Machine-learning estimates, not calculations

Task: estimate the surrogate HSE06 result for W on Zr's site next to interstitial F in monoclinic ZrO2 [P21/c] (remark: shallow levels aren't counted).
Answer: (0/+1) charge transition level above the VBM 3.15 eV

Q: What does ML-predicted HSE06 give for Mo at the Ge position next to a Ge vacancy in rutile GeO₂ [P4₂/mnm] (remark: shallow levels aren't counted)?
A: The (−1/0) charge transition level above the VBM is 1.11 eV.

Task: estimate the ML-estimated HSE06 result for Al at the Hf position next to Se at the O position in monoclinic HfO₂ (remark: shallow levels aren't counted).
Answer: (+3/+5) charge transition level above the VBM 0.95 eV

Q: What does ML-estimated HSE06 give for B at the C position next to Bi at the Si position in 4H-SiC (remark: shallow levels aren't counted)?
A: The (−2/0) charge transition level above the VBM is 3.07 eV.

Q: What does surrogate HSE06 give for C at the N position next to interstitial vanadium in wurtzite GaN [P6₃mc] (remark: shallow levels aren't counted)?
A: The (0/+1) charge transition level above the VBM is 2.66 eV.

Q: What does ML-predicted HSE06 give for F at the Si position next to interstitial Na in zinc-blende Si₀.₅Ge₀.₅ (compositionally ordered alloy) (remark: shallow levels aren't counted)?
A: The (−1/0) charge transition level above the VBM is 1 eV.

Q: What does ML-estimated HSE06 give for Cu at the Be position next to Ga at the Be position in bromellite (BeO) (remark: shallow levels aren't counted)?
A: The (0/+1) charge transition level above the VBM is 3.25 eV.

Q: What does ML-HSE06 give for Ag at the Ga position next to Al at the Ga position in 3C-GaP (remark: shallow levels aren't counted)?
A: The (−1/0) charge transition level above the VBM is 0.29 eV.